# Values estimated by a neural network (not first-principles results)

| Crystal | Symmetry | Case | Theory | Result |
|---|---|---|---|---|
| Ba4Lu2B4O13 | Pnma | - | ML-GW (G₀W₀@HSE06) | estimated energy gap 7.57 eV |
| LiAlSiO₄ | Pnma | temperature: 300 | ML-r²SCAN | r2SCAN-BTE orientationally averaged lattice thermal conductivity at 300 K in the isotopically pure limit 9.4 W/mK |